SiPb2Al5 (#139), neutral lead vacancy defect (Vac_Pb)
functional: ML-r2SCAN meta-GGA
change in total cell magnetization due to one vacancy: 0.00 μ_B

manganese oxide Mn4O7 (#2), neutral manganese vacancy defect (Vac_Mn)
functional: ML-r²SCAN+U
change in total cell magnetization due to one vacancy: -2.73 μ_B

NaHf2N3 (P-3m1), neutral N vacancy
functional: ML-DFT (PBEsol)
change in total cell magnetization due to one vacancy: 0.00 μ_B

intermetallic NiIr2 (#225), neutral nickel vacancy defect (Vac_Ni)
functional: ML-r2SCAN meta-GGA
change in total cell magnetization due to one vacancy: -0.23 μ_B

Sc3Pd4Si4 (Immm), neutral Sc vacancy
functional: ML-r2SCAN meta-GGA
change in total cell magnetization due to one vacancy: 0.00 μ_B

magnesium zirconium zinc oxide MgZr2ZnO6 (#1), neutral oxygen vacancy defect (Vac_O)
functional: ML-r²SCAN+U
change in total cell magnetization due to one vacancy: 0.00 μ_B

Hf4SiN2 (#63), neutral nitrogen vacancy defect (Vac_N)
functional: ML-r2SCAN meta-GGA
change in total cell magnetization due to one vacancy: 0.00 μ_B

Zr2CdTe (Cmcm), neutral Cd vacancy
functional: ML-r2SCAN meta-GGA
change in total cell magnetization due to one vacancy: 0.00 μ_B

MAX-phase Hf2GeC, neutral germanium vacancy defect (Vac_Ge)
functional: ML-r2SCAN meta-GGA
change in total cell magnetization due to one vacancy: 0.00 μ_B

lithium cadmium tin sulfide Li8Cd4Sn4S15 (#6), neutral sulfur vacancy defect (Vac_S)
functional: ML-r2SCAN meta-GGA
change in total cell magnetization due to one vacancy: 0.00 μ_B

cesium cadmium vanadium selenide Cs3Cd2VSe6 (#15), neutral selenium vacancy defect (Va_Se)
functional: ML-r2SCAN meta-GGA
change in total cell magnetization due to one vacancy: 0.01 μ_B

Ba3Al10GeO20 (#12), neutral oxygen vacancy defect (Vac_O)
functional: ML-r2SCAN meta-GGA
change in total cell magnetization due to one vacancy: 0.00 μ_B

Na2CrO2 (P-3m1), neutral O vacancy
functional: ML-r2SCAN meta-GGA
change in total cell magnetization due to one vacancy: 0.01 μ_B

zinc scandium niobium oxide Zn2ScNbO6 (#14), neutral oxygen vacancy defect (Vac_O)
functional: ML-r2SCAN meta-GGA
change in total cell magnetization due to one vacancy: 0.00 μ_B

triclinic Ag2Mo2O7, neutral oxygen vacancy defect (Vac_O)
functional: ML-HSE06 hybrid DFT
change in total cell magnetization due to one vacancy: 0.00 μ_B

Ba4Ag2As2SeTe (#164), neutral silver vacancy defect (Vac_Ag)
functional: ML-r²SCAN+rVV10
change in total cell magnetization due to one vacancy: 0.00 μ_B

yttrium zirconium nitride YZr4N4 (#87), neutral nitrogen vacancy defect (Vac_N)
functional: ML-r2SCAN meta-GGA
change in total cell magnetization due to one vacancy: 0.00 μ_B

intermetallic Ca2ZnGa (#225), neutral calcium vacancy defect (Vac_Ca)
functional: ML-r2SCAN meta-GGA
change in total cell magnetization due to one vacancy: 0.00 μ_B

bismuth gold chloride BiAuCl6 (#2), neutral chlorine vacancy defect (Vac_Cl)
functional: ML-r²SCAN+rVV10
change in total cell magnetization due to one vacancy: 1.00 μ_B

Fe10AlSi9P20 (#1), neutral phosphorus vacancy defect (Vac_P)
functional: ML-r2SCAN meta-GGA
change in total cell magnetization due to one vacancy: 0.47 μ_B

Cs2Co3Si3Ge (P-3m1), neutral Co vacancy
functional: ML-r2SCAN meta-GGA
change in total cell magnetization due to one vacancy: 0.26 μ_B

ScAsO4 (P3121), neutral O vacancy
functional: ML-r²SCAN+rVV10
change in total cell magnetization due to one vacancy: 0.00 μ_B

Rb3Ba2Sr6Ca4Tb3Te18 (#74), neutral tellurium vacancy defect (Vac_Te)
functional: ML-r²SCAN+rVV10
remark: 4f moments left out
change in total cell magnetization due to one vacancy: 0.00 μ_B

CoSbO4 (I41md), neutral O vacancy
functional: ML-r2SCAN meta-GGA
change in total cell magnetization due to one vacancy: 0.01 μ_B

Au3Sn5 (I4/m), neutral Au vacancy
functional: ML-r2SCAN meta-GGA
change in total cell magnetization due to one vacancy: 0.00 μ_B

RbGe3S4 (#6), neutral germanium vacancy defect (Vac_Ge)
functional: ML-r²SCAN+rVV10
change in total cell magnetization due to one vacancy: 0.00 μ_B

CsScSe2 (P212121), neutral Se vacancy
functional: ML-r²SCAN+rVV10
change in total cell magnetization due to one vacancy: 0.01 μ_B

Ba2MgNiMo2O10 (Cc), neutral O vacancy
functional: ML-r2SCAN meta-GGA
change in total cell magnetization due to one vacancy: 0.01 μ_B

HfTiCO (#160), neutral oxygen vacancy defect (Vac_O)
functional: ML-r2SCAN meta-GGA
change in total cell magnetization due to one vacancy: 0.00 μ_B

iron ruthenium aluminum silicide FeRu2Al4Si (#123), neutral silicon vacancy defect (Vac_Si)
functional: ML-r2SCAN meta-GGA
change in total cell magnetization due to one vacancy: 0.01 μ_B

NiFe2GaTe4 (I-42m), neutral Ni vacancy
functional: ML-r²SCAN+rVV10
change in total cell magnetization due to one vacancy: 0.05 μ_B

cadmium yttrium titanium nitride CdYTi2N2 (#194), neutral nitrogen vacancy defect (Vac_N)
functional: ML-r2SCAN meta-GGA
change in total cell magnetization due to one vacancy: 0.00 μ_B